Neural-network predictions (not calculations)

1. Li2CaSn [Fm-3m], (110) surface: ML-DFT-r2SCAN work function 3.15 eV
2. CLa₆NSn₂ [Fm3̄m, No. 225], (211) surface plane: ML-DFT-r2SCAN work function 2.47 eV